| Formula | Space group | System | Theory | Energy to exchange two nearby atoms [eV] |
|---|---|---|---|---|
| La₁₂Cd₂Ge₂Sb₃As₁₃ | P3m1, #156 | pair of As_Sb and Sb_As antisite defects, charge: 0 | ML-r2SCAN+rVV10 | -0.1 |